NaBiSiO₄ in Pnma / ML-r²SCAN / mean κ_lat at 300 K with no phonon–isotope scattering (r2SCAN phonon BTE) 2.51 W m⁻¹ K⁻¹